Surrogate-model predictions for materials that may not exist (not first-principles results):

ML-r2SCAN+rVV10 run on C10H16BaN6NiO2 (space group C2/c) finished: bulk over shear modulus = 2.8
ML-r²SCAN run on MgTe3O7 (space group Ama2) finished: bulk over shear modulus = 1.5